Approximate values: calculated results with some random noise added.

Note on the Ni_i–Se_Si pair in elemental silicon: transition level below conduction band (+2/+1) with approximate HSE06 hybrid DFT is about -0.05 eV.
The transition level below conduction band (+2/0) for Al on Zn's site next to Cl on Te's site in ZnTe (F-43m) (remark: the host may rearrange around Al_Zn–Cl_Te(0); Al_Zn–Cl_Te can rearrange into a lower defect), according to approximate HSE06 hybrid DFT, is about 1.13 eV.
The approximate HSE06 hybrid DFT functional places the transition level below conduction band (+1/0) for Ge on C's site next to a vacancy of C in C (Fd-3m) at 4.87 eV.
Question: For the Si_Ge–Al_Ge pair in rutile germanium(IV) oxide, what is the transition level below conduction band (0/-1) in approximate HSE06 hybrid DFT? Answer: 3.80 eV.
Applied to Si on Al's site next to a vacancy of Al in rhombohedral LaAlO3 (R-3c) (remark: the host may rearrange around Si_Al–v_Al(+2); the host may rearrange around Si_Al–v_Al(+1)), approximate HSE06 hybrid DFT gives the transition level below conduction band (+2/+1) as about 4.67 eV.
The value we adopt for the approximate HSE06 hybrid DFT transition level below conduction band (0/-1) of C on Si's site next to Sb on Si's site in diamond cubic Si (Fd-3m) is about -0.40 eV.
For a system consisting of the Sc_Mg–Li_Mg pair in magnesium monoxide (remark: at or just beyond a band edge in HSE06), the approximate PBE0 transition level below conduction band (0/-1) is 0.4 eV.
Question: For the Ta_Hf–N_O pair in monoclinic hafnium(IV) oxide (P21/c) (remark: the host may rearrange around N_O–Ta_Hf(+5)), what is the transition level below conduction band (+5/+3) in approximate HSE06 hybrid DFT? Answer: 4.96 eV.
For a system consisting of the Si_Hf–Al_Hf pair in hafnium zirconate (Pc, atomically ordered alloy) (remark: some electrons of Al_Hf–Si_Hf(-3) may be the host's own), the approximate HSE06 hybrid DFT transition level below conduction band (-1/-3) is about 0.95 eV.
System: the Y_La–F_O pair in hexagonal lanthanum sesquioxide (P-3m1); functional: approximate HSE06 hybrid DFT; transition level below conduction band (+1/-1): 0.47 eV.
Based on approximate HSE06 hybrid DFT, the transition level below conduction band (-1/-2) for a vanadium substitutional on Si adjacent to an Al substitutional on Si in 4H-carborundum is estimated at about 0.1 eV.
The approximate HSE06 hybrid DFT result for the transition level below conduction band (+2/+1) of Ba on Hf's site next to interstitial Cu in monoclinic HfO2 (P21/c) is about 5.32 eV.
